Formula, Symmetry, Case, Method, Vacuum work function [eV]
Y3AuAl2, #123, (111) surface plane, ML-r²SCAN, 3.41